Estimates for ideal, clean interfaces

[ML-predicted r2SCAN+rVV10] film of monoclinic TiO(20-1) on cubic TmMg(110): work of separation = 2.29 J/m²